A fitted model's guesses for real and hypothetical materials.

ML-r2SCAN+U run on uranium titanium fluoride (UTiF5) (space group P21/c) finished: effective mass of a hole (m*h) = 16.8 mₑ
ML-r2SCAN run on lithium rhenium oxide (LiReO4) (space group Cmcm) finished: bulk modulus K = 28.0 GPa
ML-PBEsol run on NbCuPb (space group Pnma) finished: predicted E_gap = 0.00 eV
ML-r2SCAN+rVV10 run on C12H8HgN10S2 (space group Aea2) finished: modulus of rigidity (G) = 6.0 GPa
ML-r2SCAN run on MoRh3 on a SiGe(001) substrate finished: interfacial energy per unit area (γ_int) = -0.64 J m-2
ML-HSE06 run on aluminum ruthenium oxide (Al2RuO5) (space group Cm) finished: predicted E_gap = 1.76 eV
ML-r2SCAN run on Fe1 In2 Mg7 Pd8 Zn2 (space group C2/m) finished: predicted E_gap = 0.00 eV
ML-r2SCAN with HSE06 band edges run on Ge1 S2 (space group I-42d), titanium-for-germanium substitution (remark: further charges may be stable) finished: (+/0) defect level above the top of the valence band = 0.06 eV
ML-r2SCAN run on hafnium iron silicide (HfFeSi3) (space group Pba2), (100)-oriented surface finished: γ_surf = 1.84 J m-2
ML-HSE06+D3 run on Ge1 Sc1 Te3 (space group P-31m) finished: formation energy from the elements = -0.76 eV atom⁻¹
ML-r2SCAN run on Rh2Ge on an AlGaAs2(001) substrate finished: interfacial energy per unit area (γ_int) = 0.73 J m-2
ML-r2SCAN with HSE06's shift run on Si0.55Al0.35Ti0.1O1.825 glass (remark: a learned potential made the glass; this method failed a lab check) finished: predicted Eg (Tauc) = 4.50 eV
ML-r2SCAN run on Sn (space group Im-3m), single indium impurity atom finished: solution energy referenced to the solute's elemental chemical potential = 0.19 eV
ML-r2SCAN run on strontium thorium uranium nitride (Sr4Th3UN8) (space group R-3m) finished: formation energy from the elements = -1.50 eV atom⁻¹
ML-r2SCAN run on Rh with K in solid solution (600 K) finished: Gibbs free energy of grain boundary segregation = -1.73 eV
ML-r2SCAN+rVV10 with HSE06 band edges run on hexagonal ZnO(11-20)/orthorhombic perovskite BaTiO3(010), lattice match 3 finished: band offset VBM(ZnO) − VBM(BaTiO3) = 0.42 eV
ML-r2SCAN run on Ga2 Na1 O11 P2 Sb1 (space group C2/m) finished: conduction-band effective mass = 0.53 mₑ
ML-r2SCAN run on Zn-Al compound Zn7Al5 (space group P6/mmm) finished: plasma energy = 8.67 eV
ML-r2SCAN+rVV10 run on single-layer GeSe in contact with HfTe2 finished: energy per unit area to separate the interface into unrelaxed slabs = 0.31 J m-2
ML-r2SCAN run on Ag1 Ga1 P4 Si2 (space group I-42m) finished: conduction-band effective mass = 0.33 mₑ
ML-r2SCAN run on Cd2 Ge1 O4 (space group Pbam) finished: effective mass of a hole (m*h) = 1.75 mₑ
ML-r2SCAN run on W3I7 (space group C2/c) finished: modulus of rigidity (G) = 4.49 GPa
ML-r2SCAN run on actinium chromium oxide (AcCrO3) (space group P-1) finished: ε∞ (r2SCAN) = 5.18
an ML model of a dielectric-dependent hybrid + SOC run on junction between NaNb0.5Ta0.5O3 and NaSbO3 grown on NaSbO3(001) (remark: this method failed a lab check) finished: band offset CBM(NaSbO3) − CBM(NaTa0.5Nb0.5O3) = -0.83 eV
ML-r2SCAN+rVV10 run on (103) B1 O3 Sb1 surface (space group P-1) finished: γ_surf = 0.37 J m-2
ML-r2SCAN+U run on I1 N1 U1 (space group P4/nmm) (remark: without LO-TO splitting) finished: highest-frequency Γ mode without LO–TO splitting = 553 cm⁻¹
ML-r2SCAN run on RhSi on a ZnO(000-1) substrate finished: interfacial energy per unit area (γ_int) = 0.36 J m-2
ML-r2SCAN+rVV10 run on Co-terminated FeSi-structured CoSi(111)–K(110) interface (remark: this method failed a lab check) finished: interface separation energy = 1.33 J m-2
ML-r2SCAN+rVV10 run on Zn0.66Zr0.16In0.12Ga0.06O1.25 glass (remark: a learned potential made the glass) finished: energy of formation ΔEf = -2.03 eV atom⁻¹
ML-r2SCAN+rVV10 run on In0.5Al0.41Ti0.09O1.545 glass (remark: a learned potential made the glass) finished: Young's modulus = 121 GPa
ML-r2SCAN run on lead titanium oxide (PbTi2O6) (space group P-31m) finished: mean κ_lat at 300 K with no phonon–isotope scattering (r2SCAN phonon BTE) = 6.4 W/(m·K)
ML-r2SCAN run on Al8 Fe8 Ge1 La1 Sb3 Sr2 (space group Amm2) finished: bulk modulus K = 72 GPa